Machine-learning estimates, not calculations

{"formula": "baddeleyite-type HfO2", "case": "iodine substitutional on oxygen next to a tellurium substitutional on oxygen (I_O–Te_O)", "xc": "surrogate HSE", "pair binding energy (isolated defects minus complex) for I_O^••• + Te_O^•••• ⇌ (I_O–Te_O)^••••••• [eV]": -0.56}